Compound	Space group	Theory	Result
hexagonal Al6Pd4Ca	#187	ML-r2SCAN	unscreened plasma frequency 5.23 eV
monoclinic Au4In3TiMg4	#8	ML-r²SCAN+rVV10, from the Fermi surface	⟨ħω_p⟩ 3.52 eV
orthorhombic Sn4La2Ba	#71	ML-r2SCAN	unscreened plasma frequency 2.48 eV
monoclinic TaLa12As4Se6	#10	ML-r²SCAN+rVV10	unscreened plasma frequency 1.98 eV
orthorhombic NiMgS	#74	ML-r2SCAN	unscreened plasma frequency 1.43 eV
trigonal RhAgKF6	#163	ML-r2SCAN	unscreened plasma frequency 0.54 eV
monoclinic Li3Se4	#12	ML-r2SCAN	unscreened plasma frequency 3.87 eV
cubic Ac4Si3	#220	ML-r2SCAN	unscreened plasma frequency 0.39 eV
Sn4AgGa3	P4/mmm	ML-r2SCAN	unscreened plasma frequency 8.29 eV
SrPd4As2	P2/m	ML-r2SCAN	unscreened plasma frequency 3.52 eV
monoclinic SnCr2Se4	#8	ML-r2SCAN	unscreened plasma frequency 1.38 eV
monoclinic MnMg3Ce8Rb12Se24	#12	ML-r²SCAN+rVV10	unscreened plasma frequency 0.27 eV
monoclinic CoMoP2	#6	ML-r2SCAN	unscreened plasma frequency 2.72 eV
orthorhombic Pd3Fe3ZnTh18C13	#25	ML-r2SCAN	unscreened plasma frequency 2.04 eV
rhombohedral Y2TeS	#160	ML-r²SCAN+rVV10	unscreened plasma frequency 0.96 eV
cubic ScMnBa2O6	#225	ML-r²SCAN+U	unscreened plasma frequency 1.68 eV
orthorhombic NiMgGe2	#63	ML-r2SCAN	unscreened plasma frequency 5.20 eV
tetragonal Fe11YGe	#129	ML-r2SCAN	unscreened plasma frequency 3.46 eV
orthorhombic Nb4P3N	#44	ML-r2SCAN	unscreened plasma frequency 2.28 eV
tetragonal Ru2Nb2La	#139	ML-r2SCAN	unscreened plasma frequency 3.81 eV
orthorhombic RaAsF	#63	ML-r²SCAN+rVV10	unscreened plasma frequency 3.35 eV
La2TaZn	P4/mmm	ML-r2SCAN	unscreened plasma frequency 4.06 eV
BaTa4Al4Ir3Pb	R3m	ML-r2SCAN	unscreened plasma frequency 2.23 eV
triclinic Pd13As2	#2	ML-r2SCAN	unscreened plasma frequency 3.30 eV
rhombohedral RhNi7Mg3Y	#160	ML-r2SCAN	unscreened plasma frequency 3.00 eV
trigonal Sn2PtNi	#164	ML-r²SCAN, from the Fermi surface	⟨ħω_p⟩ 6.82 eV
IrCu3	Pnma	ML-r2SCAN	unscreened plasma frequency 3.50 eV
tetragonal Au6Pd15Ni4Mg5	#88	ML-r2SCAN	unscreened plasma frequency 3.39 eV
rhombohedral Ir3Ga13	#167	ML-r2SCAN	unscreened plasma frequency 2.92 eV
tetragonal Pd4Ag8Zn3Sc9	#139	ML-r2SCAN	plasma energy ħω_p (r2SCAN) 3.28 eV
cubic Ga3RuGd	#221	ML-r2SCAN	unscreened plasma frequency 3.29 eV
LaTe2S	Cmcm	ML-r2SCAN	unscreened plasma frequency 6.41 eV